Q: What does ML-r²SCAN+rVV10 and r²SCAN give for CaSr2O3 (Pnma)?
A: The h⁺ polaron binding energy is 293 meV.

Task: estimate the ML-r²SCAN+rVV10 result for Y4Te2Se3 (Cmce).
Answer: wavelength at the reflectance minimum 627 nm

Q: What does ML-r2SCAN give for Cu6RuPd (P4/mmm)?
A: The DOS at EF is 0.64 per eV per atom.

Q: What does ML-r²SCAN + SOC give for Sn3TiO8 (Pmm2)?
A: The r2SCAN band gap with spin-orbit coupling is 2.46 eV.

Q: What does ML-r²SCAN+rVV10 give for melt-quenched amorphous Sb–Se (12 at.% Sb and 88 at.% Se) (remark: a learned potential made the glass)?
A: The bond length (mean) is 2.457 Å.

Q: What does ML-HSE06 give for B9C2N9 (Pm)?
A: The normal-incidence reflectivity from ε∞ is 0.124.

Q: What does ML-r²SCAN+rVV10 give for NiGeS3 (C2/m)?
A: The vibrational Helmholtz free energy at 298 K is 5 meV atom⁻¹.

Q: What does ML-r²SCAN+U give for NiLiNaO3 (C2/c)?
A: The average volume per atom is 9.32 A^3/atom.

Q: What does ML-r²SCAN with HSE06 band edges give for interstitial hydrogen (H_{i}) in CaSr2TeO6 (Fm-3m) (growth conditions giving the lowest defect formation energy) (remark: further charges may be stable)?
A: The formation energy E_f of the defect with charge +1 for a Fermi level at the top of the valence band is -1.62 eV.

Q: What does ML-r2SCAN give for Fe2Ga5 (Cmcm)?
A: The magnetic moment is 0.000 μB per atom.

Q: What does ML-r2SCAN give for Bi3AuPd12 (P4/mmm)?
A: The R at λ = 450 nm is 63.4 %.

Q: What does ML-r²SCAN+rVV10 give for NbCs3Te2Se2 (Fmm2)?
A: The estimated band gap including spin-orbit coupling is 1.73 eV.

Q: What does ML-r2SCAN give for RhPt12RuCrSc11Mg2 (P-3m1)?
A: The interband part of Im ε(ω) at a photon energy of 1.25 eV is 25.2.

Q: What does ML-r2SCAN give for SnMnRu2 (R-3)?
A: The absorption cross section per unit volume of a small sphere in water from 400 to 700 nm is 11.1 μm²/μm³.

Task: estimate the ML-HSE06, of the electrons alone, at long wavelengths result for ScBi3O6 (Cmc21).
Answer: refraction index 2.29

Q: What does ML-r2SCAN give for LiPd2Ge (Fm-3m)?
A: The ZPE is 32.9 meV atom⁻¹.

Task: estimate the ML-r2SCAN result for Pd3Ag2F14 (I222).
Answer: formation energy with SOC -1.34 eV atom⁻¹

Task: estimate the ML-r2SCAN result for Sn2Ga15Cd4Zn5 (P4/mbm).
Answer: interband part of Im ε(ω) at a photon energy of 3 eV 8.5

Q: What does ML-r²SCAN with HSE06 band edges give for an iodine dopant on an oxygen site (IO) in SnCa3O (Pm-3m) (growth conditions giving the lowest defect formation energy) (remark: further charges may be stable)?
A: The formation energy E_f of the defect with charge +1 for a Fermi level at the top of the valence band is 2.47 eV.

Q: What does ML-r²SCAN+rVV10 shifted to the HSE06 gap give for Fr2(OH)Cl (P21/m)?
A: The birefringence at 589 nm is 0.0103.

Task: estimate the ML-HSE06 result for BaSr2P2O8 (R-3).
Answer: normal-incidence reflectivity from ε∞ 0.0667

Task: estimate the ML-r2SCAN result for MgZrIn2 (Cm).
Answer: ε′(633 nm) 4.6

Q: What does ML-r²SCAN+rVV10 give for cubic Ir(111) with a tetragonal Nb5Te4(100) overlayer?
A: The work function of Nb5Te4 minus that of Ir is -1.45 eV.

Q: What does ML-r2SCAN give for SnSc6GeN2 (P63/mmc)?
A: The absorption cross section per unit volume of a small sphere in water from 400 to 700 nm is 16.3 μm²/μm³.